Estimates, from a fitted model

Worth remembering: NaLiO has an ML-estimated band gap E_g of 5.80 electron-volts. ML-estimated volume per atom of Li4I2O9 is 10.78 Å³ per atom at RT. Caption: V5Sb4 unit cell. ML-estimated Debye characteristic temperature: 229 K. In YbNb3VZn9Pd, ML-estimated Debye temperature is 332 K. Working with Ga0.6Sb1.4Se0.06? Remember its ML-estimated band gap E_g is 0.43 eV. In ZrNiF6 the ML-estimated Hill shear modulus is 24.5 GPa at room temperature. Worth remembering: La2NiB3 has an ML-estimated modulus of compression of 222 GPa. Working with AsMoO2F5? Remember its ML-estimated thermal conductivity is 1.53 W/(m K).